Estimates from a network trained on simulations for real and hypothetical materials (not simulated directly):

At the ML-DFT-r2SCAN level, monoclinic NaGaP (#12) shows an effective mass of holes of 0.59 m_e.

At the ML-DFT-r2SCAN level, SrGa2SnMoO9 (R-3) shows an effective mass of holes of 4.5 m_e.

At the ML-HSE06 with spin-orbit coupling where it matters, averaged at 300 K, over all directions level, monoclinic Ga$_5$As$_3$Se$_3$ (#8) (carriers: holes) shows a ⟨m$_h$*⟩ (HSE06) of 0.48 m_e.

At the ML-DFT-r2SCAN level, cubic Rb$_2$BiUO$_6$ (#225) shows an effective mass of holes of 1.32 m_e.